Surrogate-model predictions

β-Si3N4, N vacancy next to a N vacancy (V(N)–V(N))
functional: estimated HSE06
remark: shallow levels aren't counted
ε(4−/3−) − E_v: 5.7 eV

fluorite CaF2, Na interstitial defect next to a Ni interstitial defect (Na(i)–Ni(i))
functional: ML-HSE06
remark: shallow levels aren't counted
ε(+/2+) − E_v: 4.71 eV

w-AlN, substitutional O on the N site next to a Cl interstitial defect (O(N)–Cl(i))
functional: ML-predicted HSE06
pair binding energy for (O(N)-Cl(i))[+] formed from O(N)[+] + Cl(i)[0] (> 0 is attractive): 0.6 eV

ZB InP, P vacancy next to a Be interstitial defect (V(P)–Be(i))
functional: ML-predicted HSE06
pair binding energy for p-type limit, E_F = E_v (> 0 is attractive): -0.42 eV